A fitted model's guesses for materials that may not exist (not simulated directly).

BaGa$_{2}$Si$_{2}$O$_{8}$ (#15), Cr incorporated on the Ga sublattice by ML-r2SCAN with HSE06 band edges (remark: further charges may be stable) → transition level ε(1+/0) measured from the VBM 3.3 eV
NaGdP$_{2}$S$_{6}$ (#2), Sb incorporated on the P sublattice by ML-r2SCAN+rVV10 with HSE06 band edges (remark: further charges may be stable) → transition level ε(1+/0) measured from the VBM 0.7 eV
zinc nitride fluoride (#141), N self-interstitial by ML-r2SCAN with HSE06 band edges (remark: further charges may be stable) → transition level ε(1+/0) measured from the VBM 1.4 eV
aluminum nitride (#186), B incorporated on the Al sublattice by ML-DD-RSH-CAM (remark: further charges may be stable) → transition level ε(1+/0) measured from the VBM 1.1 eV
CdTiAsN (#24), Nb incorporated on the Ti sublattice by ML-DFT-HSE06 (remark: further charges may be stable) → transition level ε(1+/0) measured from the VBM 1.1 eV
potassium orthostannate (#2), O self-interstitial by ML-r2SCAN with HSE06 band edges (remark: further charges may be stable) → transition level ε(1+/0) measured from the VBM 0.7 eV
CsSr$_{4}$YAs$_{4}$ (#31), Cs on the As site by ML-DD-RSH-CAM (remark: further charges may be stable) → transition level ε(1+/0) measured from the VBM 1.6 eV
ScBO$_{2}$Se (#36), Se on the O site by ML-r2SCAN with HSE06 band edges (remark: further charges may be stable) → transition level ε(1+/0) measured from the VBM 0.3 eV
zinc selenate (#63), O vacancy by ML-DFT-HSE06 (remark: further charges may be stable) → transition level ε(1+/0) measured from the VBM 1.0 eV
ordered Sr$_{0.5}$Ca$_{0.5}$O (#141), Cl incorporated on the O sublattice by ML-DFT-HSE06 (remark: further charges may be stable) → transition level ε(1+/0) measured from the VBM 5.1 eV
C$_{16}$H$_{17}$ClO$_{6}$ (#5), Li incorporated on the H sublattice by ML-DD-RSH-CAM (remark: further charges may be stable) → transition level ε(1+/0) measured from the VBM 1.7 eV
strontium thioaluminate (#70), Al on the Sr site by ML-DFT-HSE06 (remark: further charges may be stable) → transition level ε(1+/0) measured from the VBM 2.2 eV
Na$_{7}$MgAu$_{3}$F$_{18}$ (#1), Rh incorporated on the F sublattice by ML-DFT-HSE06 (remark: further charges may be stable) → transition level ε(1+/0) measured from the VBM 2.3 eV
Sc2W3O12 (Pbcn), O vacancy by ML-DFT-HSE06 (remark: further charges may be stable) → transition level ε(1+/0) measured from the VBM 3.8 eV
CaMgB$_{14}$ (#74), H interstitial by ML-DFT-HSE06 (remark: further charges may be stable) → transition level ε(1+/0) measured from the VBM 1.8 eV
CaAgAs (#194), As vacancy by ML-DD-RSH-CAM (remark: further charges may be stable) → transition level ε(1+/0) measured from the VBM 0.4 eV
SnCd$_{3}$Se$_{4}$ (#31), Se on the Cd site by ML-r2SCAN+rVV10 with HSE06 band edges (remark: further charges may be stable) → transition level ε(1+/0) measured from the VBM 0.2 eV
Ti$_{3}$O$_{3}$N$_{2}$ (#8), O vacancy by ML-DD-RSH-CAM (remark: further charges may be stable) → transition level ε(1+/0) measured from the VBM 3.2 eV
magnesium pyrophosphate (#12), Si incorporated on the Mg sublattice by ML-r2SCAN with HSE06 band edges (remark: further charges may be stable) → transition level ε(1+/0) measured from the VBM 4.6 eV
Ag$_{2}$Ti$_{4}$O$_{9}$ (#12), F incorporated on the O sublattice by ML-r2SCAN with HSE06 band edges (remark: further charges may be stable) → transition level ε(1+/0) measured from the VBM 2.6 eV
MgBe4S5 (P3m1), Mg vacancy by ML-r2SCAN with HSE06 band edges (remark: further charges may be stable) → transition level ε(1+/0) measured from the VBM 0.4 eV
Na$_{14}$Cd$_{2}$O$_{9}$ (#147), Br incorporated on the O sublattice by ML-r2SCAN with HSE06 band edges (remark: further charges may be stable) → transition level ε(1+/0) measured from the VBM 2.8 eV
vanadium pentoxide (#11), Cl incorporated on the O sublattice by ML-r2SCAN+rVV10 with HSE06 band edges (remark: further charges may be stable) → transition level ε(1+/0) measured from the VBM 2.3 eV